- Ga₁₂H₁₂Cu₂N₈ in P2₁/c: ML-r2SCAN+rVV10 shifted to the HSE06 gap ideal PCE at 0.5 μm absorber thickness (direct transitions only) 5.0 %
- Ba4MgBeS4F4 in Ibam: ML-r2SCAN+rVV10 shifted to the HSE06 gap ideal PCE at 0.5 μm absorber thickness (direct transitions only) 0.0 %
- CuYCs₂Br₆ in Fm3̄m: ML-r2SCAN+rVV10 shifted to the HSE06 gap ideal PCE at 0.5 μm absorber thickness (direct transitions only) 0.0 %
- SmNa₂RbI₆ in R3: ML-r2SCAN shifted to the HSE06 gap + spin-orbit coupling ideal PCE at 0.5 μm absorber thickness (direct transitions only) 0.2 %
- Ta₃PuNa₃Cs₆I₆Br₁₈ in P1: ML-r2SCAN+rVV10 shifted to the HSE06 gap ideal PCE at 0.5 μm absorber thickness (direct transitions only) 17.6 %
- RuSSe in P2₁3: ML-r2SCAN shifted to the HSE06 gap ideal PCE at 0.5 μm absorber thickness (direct transitions only) 14.3 %
- Al₅Bi₃O₁₂ in Ia3̄d: ML-r2SCAN shifted to the HSE06 gap ideal PCE at 0.5 μm absorber thickness (direct transitions only) 0.0 %
- aminopyrine (C₁₃H₁₇N₃O) in Cc: ML-r2SCAN shifted to the HSE06 gap ideal PCE at 0.5 μm absorber thickness (direct transitions only) 0.0 %
- Cr₃Nd₃BaSiO₁₂ in Pmmm: ML-r2SCAN+U shifted to the HSE06 gap ideal PCE at 0.5 μm absorber thickness (direct transitions only) 0.0 %
- OsNb3O10 in P212121: ML-r2SCAN+U shifted to the HSE06 gap ideal PCE at 0.5 μm absorber thickness (direct transitions only) 16.7 %
- Nb₄CoCuO₁₂ in P1: ML-r2SCAN+U shifted to the HSE06 gap ideal PCE at 0.5 μm absorber thickness (direct transitions only) 4.3 %
- KCeBe2H8 in R-3m: ML-r2SCAN shifted to the HSE06 gap ideal PCE at 0.5 μm absorber thickness (direct transitions only) 0.8 %